# Learned estimates of DFT results for known or invented materials (not calculations)

P63/mmc Ti2AlC(0001) on I-42d AgAlS2(101) was studied in ML-r²SCAN+rVV10 with HSE06 band edges (remark: this method failed a lab check), where its E$_{c}$ − E$_{F}$ at the interface equals 0.90 eV.

Within ML-r²SCAN+rVV10 with HSE06 band edges, hexagonal MoS$_{2}$(0001) contacted by hexagonal V$_{2}$AlC(0001) (remark: this method failed a lab check) is found to have an E$_{c}$ − E$_{F}$ at the interface of 0.65 eV.

Within ML-r²SCAN+rVV10 with HSE06 band edges, orthorhombic CaTiO$_{3}$(001) contacted by tetragonal Sn(110) (remark: this method failed a lab check) is found to have an E$_{c}$ − E$_{F}$ at the interface of 0.30 eV.

cubic LiF(100) contacted by orthorhombic FeAl$_{6}$(111) was studied in ML-r²SCAN+rVV10 with HSE06 band edges (remark: this method failed a lab check), where its E$_{c}$ − E$_{F}$ at the interface equals 4.69 eV.

Fm-3m Co2FeAl(111) on I-42d CuGaTe2(110) was studied in ML-r²SCAN+rVV10 with HSE06 band edges (remark: this method failed a lab check), where its E$_{c}$ − E$_{F}$ at the interface equals 0.67 eV.

Fm-3m Cu(111) on P63/mmc BaAgP(10-10) was studied in ML-r²SCAN+rVV10 with HSE06 band edges (remark: this method failed a lab check), where its E$_{c}$ − E$_{F}$ at the interface equals 0.67 eV.

tetragonal Cu$_{2}$HgGeS$_{4}$(110) contacted by cubic Cr(100) was studied in ML-r²SCAN+rVV10 with HSE06 band edges (remark: this method failed a lab check), where its E$_{c}$ − E$_{F}$ at the interface equals 0.47 eV.

Within ML-r²SCAN+rVV10 with HSE06 band edges, cubic PtP$_{2}$(100) contacted by tetragonal HfSiS(001) (remark: this method failed a lab check) is found to have an E$_{c}$ − E$_{F}$ at the interface of 0.80 eV.

AgAlS(100) [Cmcm] contacted by tetragonal Hf$_{2}$Ge(101) was studied in ML-r²SCAN+rVV10 with HSE06 band edges (remark: this method failed a lab check), where its E$_{c}$ − E$_{F}$ at the interface equals 0.43 eV.

Within ML-r²SCAN+rVV10 with HSE06 band edges, orthorhombic Si$_{2}$N$_{2}$O(100) contacted by cubic HoRh(100) (remark: this method failed a lab check; 4f levels left out) is found to have an E$_{c}$ − E$_{F}$ at the interface of 3.33 eV.

Within ML-r²SCAN+rVV10 with HSE06 band edges, rhombohedral RbTbSe$_{2}$(0001) contacted by rhombohedral HgIn(10$\bar{1}$4) (remark: this method failed a lab check; 4f levels left out) is found to have an E$_{c}$ − E$_{F}$ at the interface of 2.35 eV.

rhombohedral Sb$_{2}$TeSe$_{2}$(0001) contacted by orthorhombic CrB(010), lattice match 2 was studied in ML-r²SCAN+rVV10 with HSE06 band edges (remark: this method failed a lab check), where its E$_{c}$ − E$_{F}$ at the interface equals -0.15 eV.

cubic Li$_{2}$S(111) contacted by rhombohedral Pt$_{3}$Te$_{4}$(0001) was studied in ML-r²SCAN+rVV10 with HSE06 band edges (remark: this method failed a lab check), where its E$_{c}$ − E$_{F}$ at the interface equals 3.40 eV.

Within ML-r²SCAN+rVV10 with HSE06 band edges, rhombohedral RbNdO$_{2}$(0001) contacted by orthorhombic Cu$_{3}$Ge(001) (remark: this method failed a lab check; 4f levels left out) is found to have an E$_{c}$ − E$_{F}$ at the interface of 4.14 eV.

cubic ZnSe$_{2}$(110) contacted by tetragonal Sn(110) was studied in ML-r²SCAN+rVV10 with HSE06 band edges (remark: this method failed a lab check), where its E$_{c}$ − E$_{F}$ at the interface equals 1.05 eV.

tetragonal AgInTe$_{2}$(110) contacted by cubic ScPd$_{3}$(110) was studied in ML-r²SCAN+rVV10 with HSE06 band edges (remark: this method failed a lab check), where its E$_{c}$ − E$_{F}$ at the interface equals 0.19 eV.